Approximate values from a learned model for real and hypothetical materials (not first-principles results).

Calculations on hexagonal lutetium iodide (No. 194) with ML-r2SCAN+rVV10 shifted to the HSE06 gap yield a n at 589 nm of 2.2.